Predictions of a model fitted to DFT for possibly hypothetical materials

formula	space group	functional	remark	result
LaPd6Ga2	P42/mnm	ML-r2SCAN	-	ω_p 3.83 eV
Ag1 La4 Pt2	R-3m, rhombohedral	ML-r2SCAN	-	ω_p 3.18 eV
amorphous Ge27Te59S14	-	ML-r2SCAN with HSE06's shift	a learned potential made the glass; this method failed a lab check	predicted E_Tauc 0.67 eV
rhombohedral SnSb2Te4(0001) with a TiO2(110) [P4_2/mnm] overlayer	-	ML-r2SCAN+rVV10 with HSE06 band edges	-	hole barrier from TiO2 into SnSb2Te4 -2.96 eV
Ag1 Al5 Zn4	Pmma, orthorhombic	ML-r2SCAN	-	E_form 0.04 eV per atom
BL TaPd2Te3	-	ML-r2SCAN+rVV10	this method failed a lab check	W_sep 0.367 J/m^2
ordered Ce5CdTe4.5S1.5	Cc, monoclinic	ML-HSE06	-	predicted bandgap energy 0.27 eV
ordered LaIn0.25Al0.75N2	P3_121, trigonal	ML-HSE06	-	ε(0) 24.6
Gd1 H2 O2 Y1(110) surface	P4/nmm, tetragonal	ML-r2SCAN+U	-	specific surface energy 0.87 J/m^2
orthorhombic PtF4(010) deposited on cubic InP(100)	-	ML-r2SCAN+rVV10	this method failed a lab check	ideal work of separation 2.89 J/m^2
Cu9 Pr1 Rh3(11-2) surface	C2/m, monoclinic	an ML model of the study of adsorption in HSE06 (starting from r2SCAN's structures)	-	HCOO adsorption energy (HSE06) -2.24 eV
Ag1 In1 S1 Te1	I2_12_12_1, orthorhombic	ML-r2SCAN+rVV10	-	mean κ_lat at room temperature with no phonon–isotope scattering (r2SCAN phonon BTE) 0.59 W/m-K